These calculated values have been blurred a little, so none is exact

Compound	Symmetry	Case	Functional	Remark	Result
HfO2	Pca21	Mg-on-Hf substitution paired with Ti on the Hf sublattice at nearest-neighbour distance	approximate HSE06	Mg_Hf–Ti_Hf(-4) may not be converged	energy of the -3/-4 transition above the valence band top 5.55 eV
wurtzite AlN	-	Hf in place of one Al atom paired with Li in place of one Al atom	approximate HSE06	-	transition level above valence band (0/-1) 1.39 eV